Machine-learning estimates, not calculations

Formula	Theory	Remark	Work of separation W_sep [J/m2]
hexagonal lanthanum(0001) on hexagonal Nb3S4(10-10)	ML-predicted r2SCAN+rVV10	-	2.1
hexagonal vanadium diboride (10-12) on cubic cesium bromide (100)	ML-predicted r2SCAN+rVV10	this method failed a lab check: work of separation	0.8
orthorhombic molybdenum diphosphide (010) on monoclinic HgCdO2(100)	ML-predicted r2SCAN+rVV10	this method failed a lab check: work of separation	1.5
I4/mmm MoSi2(110) on P-6m2 ZrTe(11-20)	ML-predicted r2SCAN+rVV10	-	2.3
thortveitite-type indium disilicate (110) on tetragonal copper gallium diselenide (101)	ML-predicted r2SCAN+rVV10	-	0.6
I41/amd WB(001) on P42/mnm CoF2(101)	ML-predicted r2SCAN+rVV10	this method failed a lab check: work of separation	1.3
trigonal germanium dioxide (10-11) on ferroelectric orthorhombic hafnium oxide (110)	ML-predicted r2SCAN+rVV10	-	2
cubic TiRu(110) on face-centered cubic gold(110)	ML-predicted r2SCAN+rVV10	-	3.4